Estimates for ideal, clean interfaces

We ran ML-r2SCAN+rVV10 on Fm-3m Ag(100) on P3121 IrGe4(10-10) and found that its work of separation W_sep is 1.7 J/m2.

When BaMoO₃(100) (Pm3̄m) on a Co₂MnAl(100) (Fm3̄m) substrate is calculated with ML-r2SCAN+rVV10, the work of separation W_sep is 4.1 J/m2.